LuZr2NiIr2Sn2Bi (C2/c) by ML-r²SCAN -> estimated bandgap energy 0.57 eV